compound & theory & remark & result \\
\hline
GaN with an amorphous P0.7Si0.3O2.35 overlayer & ML-r2SCAN with hybrid band edges & a learned potential made the glass; this method failed a lab check & conduction band discontinuity (P0.7Si0.3O2.35 relative to GaN) 4.7 eV \\
amorphous Ta0.8Ge0.2O1.6 on GaN & ML-r2SCAN with hybrid band edges & a learned potential made the glass; this method failed a lab check & conduction band discontinuity (Ta0.8Ge0.2O1.6 relative to GaN) 1.2 eV \\
amorphous Ca0.6Sc0.4O1.2 on monolayer MoTe2 & ML-r2SCAN with hybrid band edges & a learned potential made the glass; this method failed a lab check & conduction band discontinuity (Ca0.6Sc0.4O1.2 relative to MoTe2) 2.9 eV \\
amorphous B0.7Nb0.3O1.8 on GaN & ML-r2SCAN with hybrid band edges & a learned potential made the glass; this method failed a lab check & conduction band discontinuity (B0.7Nb0.3O1.8 relative to GaN) 1.6 eV \\
1L WS2 with an amorphous Ti0.6Ho0.4O1.8 overlayer & ML-r2SCAN with hybrid band edges & a learned potential made the glass; this method failed a lab check; 4f levels left out & conduction band discontinuity (Ti0.6Ho0.4O1.8 relative to WS2) 1.2 eV \\
InAlAs2 with an amorphous Ga2Mg2O5 overlayer & ML-r2SCAN with hybrid band edges & a learned potential made the glass; this method failed a lab check & conduction band discontinuity (Ga2Mg2O5 relative to InAlAs2) 0.4 eV \\
3C-SiC with an amorphous SrTiO3 overlayer & ML-r2SCAN with hybrid band edges & a learned potential made the glass; this method failed a lab check & conduction band discontinuity (SrTiO3 relative to 3C-SiC) 2.4 eV \\
GaN with an amorphous B2O3 overlayer & ML-r2SCAN with hybrid band edges & a learned potential made the glass; this method failed a lab check & conduction band discontinuity (B2O3 relative to GaN) 4.7 eV \\
amorphous Si0.9Hf0.1O2 on InP & ML-r2SCAN with hybrid band edges & a learned potential made the glass; this method failed a lab check & conduction band discontinuity (Si0.9Hf0.1O2 relative to InP) 4.4 eV \\
amorphous Ga2O3 on 4H-SiC & ML-r2SCAN with hybrid band edges & a learned potential made the glass; this method failed a lab check & conduction band discontinuity (Ga2O3 relative to 4H-SiC) -1.1 eV \\
4H-SiC with an amorphous Al0.5Er0.5O1.09N0.27 overlayer & ML-r2SCAN with hybrid band edges & a learned potential made the glass; this method failed a lab check; 4f levels left out & conduction band discontinuity (Al0.5Er0.5O1.09N0.27 relative to 4H-SiC) 0.4 eV \\
1L WSe2 with an amorphous Ta0.6Ti0.4O2.3 overlayer & ML-r2SCAN with hybrid band edges & a learned potential made the glass; this method failed a lab check & conduction band discontinuity (Ta0.6Ti0.4O2.3 relative to WSe2) 0.0 eV \\